Surrogate-model predictions

We ran estimated r2SCAN+rVV10 on cubic Co2MnSi(110) on an orthorhombic VB(010) substrate and found that its work of separation is 4.7 J/m².

We ran estimated r2SCAN+rVV10 on P42/mnm SnO2(100) on P63/mmc BaAgSb(10-12) and found that its work of separation is 1.1 J/m².

When cubic NiAl(110) on a trigonal Sc2C(0001) substrate is calculated with estimated r2SCAN+rVV10, the work of separation is 3.2 J/m².

When cubic VN(100) on a trigonal Mg3Sb2(10-11) substrate is calculated with estimated r2SCAN+rVV10 (remark: this method failed a lab check: work of separation), the work of separation is 0.8 J/m².

We ran estimated r2SCAN+rVV10 on tetragonal MnPd(101) on a cubic Cu3NbSe4(110) substrate (remark: this method failed a lab check: work of separation) and found that its work of separation is 1.5 J/m².

We ran estimated r2SCAN+rVV10 on I41/amd ScVO4(101) on I4/mcm TlInTe2(110) and found that its work of separation is 0.6 J/m².

We ran estimated r2SCAN+rVV10 on tetragonal La2BiO2(101) on a cubic Ir(100) substrate and found that its work of separation is 2.7 J/m².

We ran estimated r2SCAN+rVV10 on hexagonal YB2(10-11) on a cubic LaNi2(111) substrate and found that its work of separation is 2.3 J/m².

When cubic V3Ge(110) on a cubic LaCd(111) substrate is calculated with estimated r2SCAN+rVV10, the work of separation is 2.9 J/m².

When Fm-3m Yb(100) on P-3m1 MgO2H2(0001) is calculated with estimated r2SCAN+rVV10 (remark: this method failed a lab check: work of separation), the work of separation is 0.4 J/m².

We ran estimated r2SCAN+rVV10 on tetragonal TaNi2(001) on a tetragonal Ta3B2(100) substrate and found that its work of separation is 5.6 J/m².

We ran estimated r2SCAN+rVV10 on monoclinic Ni3Sn4(20-1) on a monoclinic Ta2Se3(10-1) substrate and found that its work of separation is 0.7 J/m².

When Cr(110) on B-ended Mo2B(001) (CuAl2 structure) is calculated with estimated r2SCAN+rVV10 (remark: this method has passed no lab check, and failed one on pairs that react), the work of separation is 4.9 J/m².

When I4/mmm Na3PaF8(110) on F-43m GaP(110) is calculated with estimated r2SCAN+rVV10, the work of separation is 0.4 J/m².

We ran estimated r2SCAN+rVV10 on orthorhombic WTe2(001) on an orthorhombic FeSe2(010) substrate (remark: this method failed a lab check: work of separation) and found that its work of separation is 0.3 J/m².

We ran estimated r2SCAN+rVV10 on P63/mmc Cr2AlC(0001) on P-3m1 Cs2PtC2(10-10) (remark: this method failed a lab check: work of separation) and found that its work of separation is 0.8 J/m².

When orthorhombic Cr3C(001) on a trigonal Ag2BaS2(10-11) substrate is calculated with estimated r2SCAN+rVV10 (remark: this method failed a lab check: work of separation), the work of separation is 1.9 J/m².

We ran estimated r2SCAN+rVV10 on I41/amd TaBO4(110) on Pnma BeAl2O4(100) and found that its work of separation is 1.2 J/m².

We ran estimated r2SCAN+rVV10 on cubic AlP(110) on a tetragonal ZnSiAs2(110) substrate and found that its work of separation is 2 J/m².

We ran estimated r2SCAN+rVV10 on hexagonal Tm(10-11) on a cubic PrMg2(111) substrate and found that its work of separation is 2 J/m².

When P63/mmc V2GaC(10-10) on I-42d CdSiAs2(101) is calculated with estimated r2SCAN+rVV10 (remark: this method failed a lab check: work of separation), the work of separation is 1.3 J/m².

When cubic ScRh3(111) on a cubic TaIr3(100) substrate is calculated with estimated r2SCAN+rVV10, the work of separation is 5.3 J/m².

When orthorhombic ZrPtGe(001) on a hexagonal Zr2InN(0001) substrate is calculated with estimated r2SCAN+rVV10, the work of separation is 4.1 J/m².

When Pnma Pt2Ge3(100) on C2/m Ni3Sn4(20-1) is calculated with estimated r2SCAN+rVV10, the work of separation is 2.2 J/m².